{"formula": "Ir(100) [Fm-3m]/Mg3Nb6O11(01-12) [P-3m1]", "xc": "ML-r2SCAN+rVV10 with HSE06 band edges", "remark": "this method failed a lab check", "electron Schottky barrier [eV]": 0.69}
{"formula": "P6/mmm YSi2(10-11) on P21/m HfS3(001)", "xc": "ML-r2SCAN+rVV10 with HSE06 band edges", "remark": "this method failed a lab check", "electron Schottky barrier [eV]": 0.11}
{"formula": "Fd-3m TiW(111) [bcc (111)] on Fm-3m SrTe(100)", "xc": "ML-r2SCAN+rVV10 with HSE06 band edges", "remark": "this method failed a lab check", "electron Schottky barrier [eV]": 0.30}
{"formula": "Ta5Si3(211) [I4/mcm]/GaPO4(0001) [P3121]", "xc": "ML-r2SCAN+rVV10 with HSE06 band edges", "remark": "this method failed a lab check", "electron Schottky barrier [eV]": 1.91}
{"formula": "I4/mcm TiSb2(101) on P-4m2 Si3Ge(110) [diamond structure (100)]", "xc": "ML-r2SCAN+rVV10 with HSE06 band edges", "remark": "this method failed a lab check", "electron Schottky barrier [eV]": 0.41}
{"formula": "Pnma NiGe(001) on Fm-3m PbS(110)", "xc": "ML-r2SCAN+rVV10 with HSE06 band edges", "remark": "this method failed a lab check", "electron Schottky barrier [eV]": -0.17}
{"formula": "LuPd(100) [Pm-3m]/Hg3S2Cl2(100) [I213]", "xc": "ML-r2SCAN+rVV10 with HSE06 band edges", "remark": "this method failed a lab check", "electron Schottky barrier [eV]": 0.37}
{"formula": "Ni3Sn4(100) [C2/m]/MgO(100) [Fm-3m]", "xc": "ML-r2SCAN+rVV10 with HSE06 band edges", "remark": "this method failed a lab check", "electron Schottky barrier [eV]": 3.10}